According to ML-r2SCAN+rVV10, the Mg(10-10)–single-layer α-In2Se3 (tetrahedral In down) interface has an unrelaxed work of separation W_sep of 1.10 J/m². At the ML-r2SCAN+rVV10 level, the Re(0001)–single-layer GaSe interface shows an unrelaxed work of separation W_sep of 1.00 J/m². At the ML-r2SCAN+rVV10 level, the Hf(0001)–single-layer PtTe2 interface shows an unrelaxed work of separation W_sep of 2.05 J/m². At the ML-r2SCAN+rVV10 level, the Bi(0001)–single-layer SnS interface shows an unrelaxed work of separation W_sep of 0.38 J/m². At the ML-r2SCAN+rVV10 level, monolayer ZrS3 on 1T-TaS2 shows an unrelaxed work of separation W_sep of 0.28 J/m². At the ML-r2SCAN+rVV10 level, monolayer MoS2 on TaS2 shows an unrelaxed work of separation W_sep of 0.32 J/m². According to ML-r2SCAN+rVV10, the Rh(111)–single-layer SnSe2 interface has an unrelaxed work of separation W_sep of 3.25 J/m². According to ML-r2SCAN+rVV10, monolayer MoTe2 on ZrN(100) has an unrelaxed work of separation W_sep of 1.23 J/m². According to ML-r2SCAN+rVV10, the 1T-TaSe2–single-layer BiOBr interface has an unrelaxed work of separation W_sep of 0.23 J/m². According to ML-r2SCAN+rVV10, the Sb(01-12)–single-layer BiOI interface has an unrelaxed work of separation W_sep of 0.27 J/m². According to ML-r2SCAN+rVV10, monolayer MoTe2 on IrO2(110) has an unrelaxed work of separation W_sep of 0.55 J/m². According to ML-r2SCAN+rVV10, the Ir(100)–single-layer MoSi2N4 interface has an unrelaxed work of separation W_sep of 0.54 J/m². According to ML-r2SCAN+rVV10, the Sb(0001)–single-layer Sb2Te3 interface has an unrelaxed work of separation W_sep of 0.32 J/m². At the ML-r2SCAN+rVV10 level, the NbS2–single-layer MoS2 interface shows an unrelaxed work of separation W_sep of 0.32 J/m². According to ML-r2SCAN+rVV10, the Sn(100)–single-layer WSi2N4 interface has an unrelaxed work of separation W_sep of 0.33 J/m². At the ML-r2SCAN+rVV10 level, the NiTe2–single-layer PtSe2 interface shows an unrelaxed work of separation W_sep of 0.32 J/m². At the ML-r2SCAN+rVV10 level, monolayer PtTe2 on IrTe2 shows an unrelaxed work of separation W_sep of 0.53 J/m². According to ML-r2SCAN+rVV10, the 1T-TaS2–single-layer MoSe2 interface has an unrelaxed work of separation W_sep of 0.34 J/m². At the ML-r2SCAN+rVV10 level, the AuIn2(111)–single-layer HfS2 interface shows an unrelaxed work of separation W_sep of 0.50 J/m². At the ML-r2SCAN+rVV10 level, the NiAl(110)–single-layer arsenene interface shows an unrelaxed work of separation W_sep of 1.11 J/m². At the ML-r2SCAN+rVV10 level, the ZrN(100)–single-layer GaSe interface shows an unrelaxed work of separation W_sep of 1.21 J/m². According to ML-r2SCAN+rVV10, the 1T-TaSe2–single-layer BiOCl interface has an unrelaxed work of separation W_sep of 0.23 J/m². According to ML-r2SCAN+rVV10, the TiN(100)–single-layer Sb2Te3 interface has an unrelaxed work of separation W_sep of 0.70 J/m². At the ML-r2SCAN+rVV10 level, the HfTe2–single-layer α-In2Se3 (octahedral In down) interface shows an unrelaxed work of separation W_sep of 0.29 J/m².